Output of a DFT surrogate for real and hypothetical materials (not simulated directly):

When HfC(100) on top of Mn2Au(001) is calculated with ML-r2SCAN+rVV10 (remark: this method failed a lab check), the work of separation is 2.47 J/m².

We ran ML-r2SCAN+rVV10 on Pd7Se4(100) on top of ZnGeP2(110) (remark: this method failed a lab check) and found that its work of separation is 1.80 J/m².

We ran ML-r2SCAN+rVV10 on TiH2(101) on top of cubic GeTe(100) (remark: this method failed a lab check) and found that its work of separation is 0.97 J/m².

When PtTe(0001) on top of AlF3(01-12) is calculated with ML-r2SCAN+rVV10 (remark: this method failed a lab check), the work of separation is 0.21 J/m².